Approximate values from a learned model for possibly hypothetical materials (not simulated directly)

ML-r2SCAN+rVV10 predicts that Ba2AlAsSe5 (Cmc21) (at 300 K) has a frequency at which the normalised accumulated lattice thermal conductivity reaches 50% of 34 cm-1. ML-r²SCAN gives GaBiSr$_3$O$_6$ (P2$_1$/c, #14) (temperature: 300 K) a frequency at which the normalised accumulated lattice thermal conductivity reaches 50% of 46 cm-1. ML-r²SCAN gives Ni$_2$CuCl$_3$F$_3$ (Cm, #8) (temperature: 300 K) a frequency at which the normalised accumulated lattice thermal conductivity reaches 50% of 54 cm-1. ML-r2SCAN+U predicts that Cu2NiSiO5 (C2/m) (at 300 K) has a frequency at which the normalised accumulated lattice thermal conductivity reaches 50% of 54 cm-1. ML-r²SCAN predicts that ZrBaSi$_3$O$_9$ (P$\bar{6}$c2, #188) (temperature: 300 K) has a frequency at which the normalised accumulated lattice thermal conductivity reaches 50% of 54 cm-1. ML-r2SCAN+U predicts that CrScCuO$_4$ (R$\bar{3}$, #148) (temperature: 300 K) has a frequency at which the normalised accumulated lattice thermal conductivity reaches 50% of 70 cm-1. ML-r2SCAN+rVV10 gives K2CoAs2S6 (P21/c) (at 300 K) a frequency at which the normalised accumulated lattice thermal conductivity reaches 50% of 34 cm-1. ML-r²SCAN predicts that Cd(OH)F (P212121) (at 300 K) has a frequency at which the normalised accumulated lattice thermal conductivity reaches 50% of 45 cm-1. ML-r2SCAN+rVV10 predicts that Mg2Hg2Ge3S10 (P-3m1) (at 300 K) has a frequency at which the normalised accumulated lattice thermal conductivity reaches 50% of 36 cm-1. ML-r²SCAN gives CoCu$_2$F$_6$ (Pnnm, #58) (temperature: 300 K) a frequency at which the normalised accumulated lattice thermal conductivity reaches 50% of 53 cm-1. ML-r²SCAN predicts that RbSbO$_3$ (Cmm2, #35) (temperature: 300 K) has a frequency at which the normalised accumulated lattice thermal conductivity reaches 50% of 81 cm-1. ML-r²SCAN gives Sr$_2$GeF$_8$ (C2/m, #12) (temperature: 300 K) a frequency at which the normalised accumulated lattice thermal conductivity reaches 50% of 50 cm-1. ML-r2SCAN+U gives Sn$_6$CuCa$_4$RaO$_{18}$ (P$\bar{1}$, #2) (temperature: 300 K) a frequency at which the normalised accumulated lattice thermal conductivity reaches 50% of 55 cm-1. ML-r²SCAN gives Ca4Cu2O7 (P21/c) (at 300 K) a frequency at which the normalised accumulated lattice thermal conductivity reaches 50% of 69 cm-1. ML-r2SCAN+rVV10 gives ordered Ba$_{0.75}$Sr$_{0.25}$S (Cmmm, #65) (temperature: 300 K) a frequency at which the normalised accumulated lattice thermal conductivity reaches 50% of 37 cm-1. ML-r²SCAN gives Tb6OsO12 (Immm) (at 300 K) a frequency at which the normalised accumulated lattice thermal conductivity reaches 50% of 51 cm-1. ML-r²SCAN predicts that Ba$_4$OS$_3$ (Pmm2, #25) (temperature: 300 K) has a frequency at which the normalised accumulated lattice thermal conductivity reaches 50% of 35 cm-1. ML-r²SCAN gives Ca$_3$NaSbO$_6$ (R$\bar{3}$c, #167) (temperature: 300 K) a frequency at which the normalised accumulated lattice thermal conductivity reaches 50% of 74 cm-1. ML-r2SCAN+rVV10 gives AlSn$_2$SbO$_5$ (Cmc2$_1$, #36) (temperature: 300 K) a frequency at which the normalised accumulated lattice thermal conductivity reaches 50% of 42 cm-1. ML-r²SCAN gives La$_{14}$Li$_2$Si$_6$N$_3$O$_{24}$F$_{11}$ (P$\bar{1}$, #2) (temperature: 300 K) a frequency at which the normalised accumulated lattice thermal conductivity reaches 50% of 46 cm-1. ML-r2SCAN+rVV10 gives Rb3InGaSe3S (P1) (at 300 K) a frequency at which the normalised accumulated lattice thermal conductivity reaches 50% of 25 cm-1. ML-r2SCAN+rVV10 gives YbNaSe$_2$ (P6$_3$/mmc, #194) (temperature: 300 K) a frequency at which the normalised accumulated lattice thermal conductivity reaches 50% of 55 cm-1. ML-r²SCAN predicts that BaSrHgWO6 (F-43m) (at 300 K) has a frequency at which the normalised accumulated lattice thermal conductivity reaches 50% of 91 cm-1. ML-r²SCAN predicts that HgZrO3 (Pnma) (at 300 K) has a frequency at which the normalised accumulated lattice thermal conductivity reaches 50% of 67 cm-1.